Q: What does ML-r²SCAN give for the (011) surface plane of lutetium beryllium oxide Lu4Be3O9 (P21/c)?
A: The valence band maximum below the vacuum level is 5.5 eV.

Q: What does ML-r²SCAN give for the (101) surface plane of sodium niobium oxide NaNbO3 (I4/m)?
A: The valence band maximum below the vacuum level is 6.7 eV.

Q: What does ML-r²SCAN give for the As2O8SnSr (10-1) surface (Cm)?
A: The valence band maximum below the vacuum level is 7.7 eV.

Q: What does ML-r2SCAN+rVV10 give for the (100) surface of Sr4GeSe5 (Pnma)?
A: The valence band maximum below the vacuum level is 4.7 eV.

Q: What does ML-r²SCAN give for the (001) surface plane of magnesium hafnium oxide MgHf3O8 (P2/c)?
A: The valence band maximum below the vacuum level is 7.0 eV.

Task: estimate the ML-r²SCAN result for the (001) surface of Ba2EuZnB8O16 (P-1).
Answer: valence band maximum below the vacuum level 2.0 eV

Task: estimate the ML-r²SCAN result for the (100) surface plane of cesium rubidium tungsten sulfide CsRbWS4 (P21/m).
Answer: valence band maximum below the vacuum level 5.2 eV

Q: What does ML-r²SCAN give for the B5P2Rb2 (110) surface (Pmc21)?
A: The valence band maximum below the vacuum level is 2.8 eV.

Q: What does ML-r²SCAN give for the (0001) surface of Tb2CF2 (P-3m1) (remark: 4f levels left out)?
A: The valence band maximum below the vacuum level is 4.0 eV.

Q: What does ML-r²SCAN give for the F6Ge4S (010) surface (P212121)?
A: The valence band maximum below the vacuum level is 6.5 eV.

Task: estimate the ML-r2SCAN+rVV10 result for the Br2Mn2Te (130) surface (Ibam).
Answer: valence band maximum below the vacuum level 5.9 eV

Task: estimate the ML-r²SCAN result for the (10-10) surface plane of lead actinium protactinium selenide Pb2AcPaSe6 (R3).
Answer: valence band maximum below the vacuum level 5.3 eV

Task: estimate the ML-r2SCAN+U result for the (01-12) surface plane of lithium tungsten oxide LiWO2 (R-3m).
Answer: valence band maximum below the vacuum level 3.5 eV

Q: What does ML-r2SCAN+rVV10 give for the C15H16N2O6 (100) surface (P21)?
A: The valence band maximum below the vacuum level is 5.5 eV.

Q: What does ML-r²SCAN give for the (100) surface of Ca3AlP3 (Pnma)?
A: The valence band maximum below the vacuum level is 3.5 eV.

Q: What does ML-r²SCAN give for the N4Nb2OTi (001) surface (Cmcm)?
A: The valence band maximum below the vacuum level is 5.7 eV.

Task: estimate the ML-r²SCAN result for the (1-10) surface of LiSr3TlS3 (P-1).
Answer: valence band maximum below the vacuum level 3.5 eV

Task: estimate the ML-r²SCAN result for the NO3SnTa (11-2) surface (Cm).
Answer: valence band maximum below the vacuum level 6.5 eV

Task: estimate the ML-r²SCAN result for the GeO8P2Sr (11-2) surface (C2/m).
Answer: valence band maximum below the vacuum level 7.8 eV

Task: estimate the ML-r2SCAN+U result for the (11-1) surface of CrSn2V3(PO4)6 (P1).
Answer: valence band maximum below the vacuum level 6.2 eV

Task: estimate the ML-r2SCAN+rVV10 result for the ordered Hg0.4Cd0.4Mg0.2Te (010) surface (Cm).
Answer: valence band maximum below the vacuum level 5.5 eV

Q: What does ML-r²SCAN give for the (10-12) surface of RaMg6Zn5Se2S9 (P3m1)?
A: The valence band maximum below the vacuum level is 4.5 eV.

Task: estimate the ML-r²SCAN result for the O7Rb2Te2 (0001) surface (R-3m).
Answer: valence band maximum below the vacuum level 4.7 eV

Q: What does ML-r2SCAN+rVV10 give for the (010) surface plane of lithium calcium fluoride Li2CaF4 (Pbam)?
A: The valence band maximum below the vacuum level is 8.5 eV.

Q: What does ML-r2SCAN+rVV10 give for the stannite CdCu2GeS4 (001) surface?
A: The valence band maximum below the vacuum level is 5.1 eV.

Q: What does ML-r²SCAN give for the As4Cu8Li2Mg2S13 (001) surface (I222)?
A: The valence band maximum below the vacuum level is 5.1 eV.

Task: estimate the ML-r²SCAN result for the GaPo2Rb (110) surface (C2/c).
Answer: valence band maximum below the vacuum level 4.1 eV

Q: What does ML-r²SCAN give for the (001) surface plane of hafnium tin sulfide HfSnS3 (Pnma)?
A: The valence band maximum below the vacuum level is 5.7 eV.

Task: estimate the ML-r2SCAN+rVV10 result for the AgAs2Sb3Se2 (001) surface (P-4m2).
Answer: valence band maximum below the vacuum level 4.9 eV

Q: What does ML-r²SCAN give for the (010) surface of NaTaO3 (C2/c)?
A: The valence band maximum below the vacuum level is 6.5 eV.

Q: What does ML-r2SCAN+rVV10 give for the (100) surface of Tl3In2O5(OH)5 (Pm)?
A: The valence band maximum below the vacuum level is 6.5 eV.

Task: estimate the ML-r²SCAN result for the (31-1) surface of LuCuSe2 (C2/m).
Answer: valence band maximum below the vacuum level 4.9 eV